ML-r2SCAN+rVV10 gives Cs2NiCrS4 (P6322) a ΔE to next CB (same spin) of 0.01 eV.

ML-r2SCAN+rVV10 gives C14H20NiN18Se2 (No. 2) a ΔE to next CB (same spin) of 0.09 eV.